ML-r2SCAN+U predicts that the (110) surface of Hg2O(O2)2 [I422] has an ionization energy of 6.32 eV.